# Surrogate-model predictions for known or invented materials (not simulated directly)

With ML-r2SCAN+rVV10, we obtain for GaSbCuN7 [P212121] a distance to the next conduction band of its spin of 0.01 eV.
Calculations on monoclinic CaCoLaMnO6 [Cm] with ML-r2SCAN+U yield a distance to the next conduction band of its spin of 0.36 eV.
With ML-r2SCAN meta-GGA, we obtain for trigonal CdCuF6Mg [P-31c] a distance to the next conduction band of its spin of 0.01 eV.
With ML-r2SCAN+rVV10, we obtain for monoclinic CeNa2Se4Sr [P2/m] a distance to the next conduction band of its spin of 0.00 eV.
With ML-r2SCAN meta-GGA, we obtain for Na2NpPuAs4 [P2/m] a distance to the next conduction band of its spin of 0.00 eV.
With ML-r2SCAN+U, we obtain for orthorhombic Cu2MgO6Te [I2_12_12_1] a distance to the next conduction band of its spin of 0.02 eV.
With ML-r2SCAN+U, we obtain for tetragonal CdCrGe4O10 [P4/ncc] a distance to the next conduction band of its spin of 0.89 eV.
Calculations on triclinic CsFr2I6Mo [P-1] with ML-r2SCAN+U+rVV10 yield a distance to the next conduction band of its spin of 0.10 eV.
Calculations on triclinic C8H8EuBrO9 [P-1] with ML-r2SCAN+rVV10 yield a distance to the next conduction band of its spin of 0.01 eV.
With ML-r2SCAN+U, we obtain for orthorhombic As4O16TiV3 [Cmce] a distance to the next conduction band of its spin of 0.03 eV.
Calculations on Rb2BaUTe4 [P2/m] with ML-r2SCAN+rVV10 yield a distance to the next conduction band of its spin of 0.13 eV.
Calculations on K2CeLaS4 [P2/m] with ML-r2SCAN+rVV10 yield a distance to the next conduction band of its spin of 0.03 eV.
Calculations on Rb2ZnMnF6 [Fm-3m] with ML-r2SCAN+U yield a distance to the next conduction band of its spin of 1.79 eV.
Calculations on tetragonal Mg2MnO4Zn [I-42m] with ML-r2SCAN+U yield a distance to the next conduction band of its spin of 2.58 eV.
Calculations on monoclinic CeMnS4 [P2/m] with ML-r2SCAN+rVV10 yield a distance to the next conduction band of its spin of 0.02 eV.
With ML-r2SCAN+U+rVV10, we obtain for Si12H18Tm2N2CrO20 [P-1] a distance to the next conduction band of its spin of 0.19 eV.